compound; symmetry; case; theory; remark; result
Ca4Au3Sc; I4/mmm; -; ML-r2SCAN; -; ε_2 at 1.25 eV excluding the intraband (Drude) term 21.7
MgCdSiP4; P-1; -; ML-r2SCAN; -; highest longitudinal-optic (LO) polar mode frequency 523 cm⁻¹
Sc4GaTe; P4mm; -; ML-r2SCAN; -; R at λ = 550 nm 45.5 %
beta-AlF3; -; evaluated at temperature T = 300 K; ML-r2SCAN; -; heat-capacity-weighted anharmonic linewidth-to-frequency ratio in percent 1.41
V10ZnSiC4; Immm; -; ML-r2SCAN; -; lowest principal unscreened plasma frequency 1.86 eV
Pt2InSn; P6_3/mmc; -; ML-r2SCAN; -; bare conduction-electron plasma energy E_p 6.62 eV
Ta2C(10-10) contact on KTaO3(100); -; -; ML-r²SCAN+rVV10 with HSE06 band edges; this method failed a lab check; hole Schottky barrier 3.70 eV
La4Ag3In; Pmm2; -; ML-r2SCAN; -; 66 component of the elastic stiffness tensor in Voigt notation 25.5 GPa
Ti14H10Li2O6; P2_1/c; -; ML-r²SCAN+rVV10; -; Young's modulus E 169 GPa
ZnAl2Cl8; C2/m; evaluated at temperature T = 300 K; ML-r²SCAN+rVV10; -; C_V 1.47 MJ/(m³ K)
La4YBi5; P4/mmm; -; ML-r2SCAN; -; luminous transmittance of a 10 nm thick film 32.2 %
Y2RhCu6Zn; C2/m; -; ML-r2SCAN; -; ε_2 at 2 eV excluding the intraband (Drude) term 17.9